Machine-learning estimates:

ML-r²SCAN run on fcc Au, titanium dissolved at low concentration finished: solution energy relative to the elemental solute = -1.16 eV